Estimates, from a fitted model

Columns: ML-estimated band gap E_g [eV]; ML-estimated thermal conductivity [W/m·K]
TlBP4O8 | 4.78, 2.0
Cd0.7Zn0.3Se | 1.92, 3.3
La0.83Ti1.17O2.28N0.66 | 1.37, 3.0
Cd2BiPSe5 | 1.58, 0.61
K0.05Na0.95ZnSb | 0.50, 1.2
Cr2GeO4 | 2.33, 3.6
RhOF | 1.84, 11
BaAg2GeTe4 | 0.93, 0.52
Al4Ge4Ru | 0.92, 7.7
Na2S5Re2 | 1.23, 1.9
Sr0.2Eu0.8ErAgSe3 | 1.77, 0.9
Ba3Nb5NO14 | 2.61, 1.5
Mn0.23Zn0.77GeN2 | 2.85, 12
PrBiPd | 0.11, 1.8
Gd3S2NO | 2.66, 2.1
K3Nb1.9Ta0.1SbSe11 | 1.45, 0.66
KDyP2Te6 (P-1, #2) | 1.22, 0.76
La3TbO6 | 4.91, 2.9
Sc0.99Eu0.01PO4 | 7.06, 11
Mg6TbSbP4 | 1.10, 2.4
CsGaSn2S6 (R-3m, #166) | 2.69, 1.0
CaZrO0.15S2.85 | 2.19, 1.5
Ba2Ag2Cd2O5 | 2.40, 1.6
BaNd2O4 | 4.63, 1.7